Surrogate-model predictions

- Fm-3m TbAs(100)/I-43d Y2C3(100) stack: ML-estimated r²SCAN+rVV10 work per unit area to separate the interface into two free surfaces 1.48 J/m²
- Fm-3m Co2FeGa(100)/P4/mmm NbIr(110) stack: ML-estimated r²SCAN+rVV10 work per unit area to separate the interface into two free surfaces 5.56 J/m²